This document contains no calculations or measurements, only machine-learned estimates of what each named method would give. Some random noise has been added.

The entry for the Pt interstitial immediately neighbouring Cu at an interstitial site in SnO (P4/nmm) records the surrogate HSE06 neutral-pair binding energy (positive when the pair is more stable than its separate neutral parts) as about 0.8 eV.
For a system consisting of the first-neighbour pair formed by Bi occupying one C site and an extra Nb atom between lattice sites in 3C-SiC, the surrogate HSE06 complex binding energy (sum of the two neutral formation energies minus that of the neutral pair) is 0.1 eV.
According to surrogate HSE06, the total vacancy-dopant binding energy for the dopant-decorated vacancy CP2V in germanium (remark: all defects neutral) equals about 3.04 eV.
Using surrogate r2SCAN+rVV10, we find that the relaxed adhesion energy (work per area to split the interface, minimized over which surface keeps the impurity) for the RuAl(110)/bixbyite-type In2O3(110) boundary decorated with F at 9.6 atoms per nm² (remark: this method failed a lab check: a work of adhesion's change between two substrates) is 1.6 J/m2.
The predicted work of adhesion (energy per area to part the interface into relaxed surfaces, leaving the impurity where the energy is lower) for Au(111) deposited over a sheet density of 8.9e14 N atoms per cm² on tungsten carbide-type MoC(10-10) (remark: not checked against measurements), using surrogate r2SCAN, is 0.28 J/m2.
Method: surrogate HSE06; property: pair binding strength (energy by which the neutral pair lies below its separate neutral constituents); structure: Mg on the Zn sublattice and Se at a site normally held by O side by side in ZnO (P63mc); value: 0.40 eV.
